formula, space group, method, result
Ir(111) on BaO(110), -, ML-r2SCAN+rVV10 with HSE06 band edges, electron barrier 1.34 eV
BT2, C2/c, ML-HSE06 hybrid DFT, static dielectric constant 34.3